compound & symmetry & functional & electronic polarisability [Å³ per formula unit] \\
\hline
SiTeS$_4$ & P$\bar{1}$, triclinic & ML-r2SCAN+rVV10 and PBEsol & 24.1 \\
Zn$_5$Ge$_2$PbSeS$_9$ & Pna2$_1$, orthorhombic & ML-HSE06 & 54.0 \\
Sr$_3$Si$_6$O$_9$N$_4$ & P3, trigonal & ML-HSE06 & 28.3 \\
Rb3B6H12S4Br & P63mc & ML-HSE06 & 35.5 \\
TbMg$_2$O$_4$Br & P4/mmm, tetragonal & ML-HSE06 & 12.3 \\
Ca$_2$SiO$_4$ & Imma, orthorhombic & ML-HSE06 & 8.3 \\
Cs2UTe4 & C2/c & ML-HSE06 & 47.9 \\
KSmS2 & R-3m & ML-r2SCAN and r2SCAN+rVV10 & 13.8 \\
K$_2$Tl$_3$PuO$_6$ & C2/m, monoclinic & ML-HSE06 & 29.4 \\
CdAuS$_2$ & C2/m, monoclinic & ML-r2SCAN & 15.6 \\
InGaB$_2$O$_6$ & R$\bar{3}$, rhombohedral & ML-HSE06 & 9.8 \\
Ba2V2AtIO6 & Cm & ML-HSE06 & 30.0 \\
RbCdAsO$_4$ & P2$_1$/m, monoclinic & ML-r2SCAN & 11.2 \\
Rb$_2$RhF$_6$ & P$\bar{3}$m1, trigonal & ML-HSE06 & 10.8 \\
Na$_2$Ca$_2$UO$_2$S$_4$ & P$\bar{1}$, triclinic & ML-r2SCAN & 29.6 \\
CdGa$_3$As$_3$Te & P6$_3$mc, hexagonal & ML-HSE06 & 37.4 \\
LiBa$_4$Ta$_3$O$_{12}$ & Im$\bar{3}$m, cubic & ML-r2SCAN & 36.8 \\
AgB$_3$P$_2$Se$_2$ & P2$_1$/c, monoclinic & ML-r2SCAN & 22.1 \\
InWN3O12 & Pmn21 & ML-r2SCAN & 20.7 \\
Rb$_7$O$_2$Cl$_3$ & I4/mmm, tetragonal & ML-HSE06 & 30.0 \\
LaHo$_3$S$_6$ & P2$_1$/m, monoclinic & ML-r2SCAN & 35.7 \\
Na$_3$Mg$_2$SbO$_6$ & C2/m, monoclinic & ML-HSE06 & 12.2 \\
K4SrBr6 & Cmcm & ML-r2SCAN and r2SCAN+rVV10 & 32.1 \\
La2BiV3O12 & P-1 & ML-r2SCAN & 33.0 \\
GdCr$_3$(BO$_3$)$_4$ & Cc, monoclinic & ML-r2SCAN+U and HSE06 & 22.5 \\
CdSrPdF$_6$ & C2/m, monoclinic & ML-r2SCAN & 11.2 \\
BaSrRhSb & F$\bar{4}$3m, cubic & ML-r2SCAN and r2SCAN+rVV10 & 21.2 \\
Gd$_2$TiO$_5$ & I$\bar{4}$m2, tetragonal & ML-HSE06 & 13.8 \\
Ca4Ho2Ta2SiO14 & P-1 & ML-r2SCAN & 33.0 \\
Cs$_6$PtGa$_4$S$_{10}$ & Immm, orthorhombic & ML-r2SCAN and HSE06 & 68 \\
MnB$_4$O$_7$ & Cmcm, orthorhombic & ML-r2SCAN+U and HSE06 & 9.0 \\
Al$_8$SbP$_7$ & F$\bar{4}$3m, cubic & ML-r2SCAN & 53.5 \\